Machine-learning estimates, not calculations

Q: What does surrogate r2SCAN+rVV10 give for cubic Ir(100) on top of tetragonal AgAlSe2(110) (remark: this method failed a lab check: work of separation)?
A: The interfacial work of separation is 2.73 J m⁻².

Q: What does surrogate r2SCAN+rVV10 give for P-3m1 SiTe2(10-10) on Fm-3m PrH2(111)?
A: The interfacial work of separation is 1.37 J m⁻².

Task: estimate the surrogate r2SCAN+rVV10 result for CsCl-type YbIn(110) on top of cubic ZrRh3(110).
Answer: interfacial work of separation 3.68 J m⁻²

Task: estimate the surrogate r2SCAN+rVV10 result for Fm-3m MgO(100) on Fm-3m PbF2(111).
Answer: interfacial work of separation 0.55 J m⁻²

Q: What does surrogate r2SCAN+rVV10 give for TaN(10-11) [P-62m] on top of C15 ZrW2(100)?
A: The interfacial work of separation is 4.27 J m⁻².

Q: What does surrogate r2SCAN+rVV10 give for hexagonal TaB2(10-12) on top of cubic Cu3Au(110)?
A: The interfacial work of separation is 3.69 J m⁻².

Q: What does surrogate r2SCAN+rVV10 give for R-3c TeO3(01-12) on F-43m BeS(110)?
A: The interfacial work of separation is 1.58 J m⁻².

Q: What does surrogate r2SCAN+rVV10 give for CoAl(110) on a BN(0001) (layered boron nitride structure) substrate (remark: this method failed its lab check)?
A: The interfacial work of separation is 0.23 J m⁻².